Estimated by a model fitted to DFT

Compound, Symmetry, System, Functional, Result
SiC, P6₃mc, "interstitial vanadium diffusion, 4H, q=-1", ML-estimated r2SCAN, migration barrier 2.74 eV
GaSb, F-43m, "Ar interstitial with charge 0, zinc-blende", surrogate r2SCAN, kinetic barrier to long-range diffusion 0.97 eV
bixbyite Sc2O3, -, S on O moving with a neighbouring V_O carrying total charge 0, ML-r2SCAN, migration energy 3.06 eV
monoclinic ZrO2, -, Cr(i) carrying total charge 0, ML-r2SCAN, long-range migration barrier 2.41 eV
Y2O3, Ia-3, "interstitial nitrogen diffusion, bixbyite, charge -1", surrogate HSE06, migration enthalpy 1.72 eV
HfO2, Pca21, "O-site Br with an adjacent O vacancy carrying total charge -1, polar orthorhombic", ML-HSE06, activation energy for migration 3.19 eV
TiO2, "P42/mnm, no. 136", "vanadium hopping between interstitial positions, rutile, triply positive", estimated r2SCAN meta-GGA, migration barrier 1.1 eV
Co, -, "Ca_Co–V_Co complex, hcp", ML-predicted r2SCAN, migration enthalpy 1.33 eV